Estimated by a model fitted to DFT

crystal; method; remark; interfacial work of separation [J m⁻²]
P-62m Pd2Si(0001)/P6_3/mmc Pm(0001) stack; surrogate r2SCAN+rVV10; -; 3.51
Cmcm Fe3Al2Si4(010) on Cmcm ZrSi2(010); surrogate r2SCAN+rVV10; -; 2.96
Fm-3m Ni(110) on C2/m BiSe2(100); surrogate r2SCAN+rVV10; this method failed a lab check: work of separation; 2.72
Cmc2_1 WP2(010)/P6_3/mmc NiAs(10-10) stack; surrogate r2SCAN+rVV10; -; 1.24
Pbcn FeAl3Si2(001)/P-31c Ti3O(0001) stack; surrogate r2SCAN+rVV10; -; 3.9
Pnma SrCaGe(001)/R-3 La4Ti3O12(0001) stack; surrogate r2SCAN+rVV10; -; 0.99
R3m NiS(02-21)/P6_3/mmc TiSe(10-10) stack; surrogate r2SCAN+rVV10; -; 1.52
Cmcm NiB(111)/P6_3/mmc Be(0001) stack; surrogate r2SCAN+rVV10; -; 3.35